Approximate values from a learned model for real and hypothetical materials.

Compound; Functional; Remark; Conduction band offset (second layer relative to the first layer) [eV]
Zn₀.₄₃₇₅Cd₀.₅₆₂₅Se/Zn₀.₇₅Mg₀.₂₅S₀.₄₃₇₅Te₀.₅₆₂₅ heterojunction, pseudomorphic on InP(001); ML-HSE06 + spin-orbit coupling; this method failed a lab check; 0.87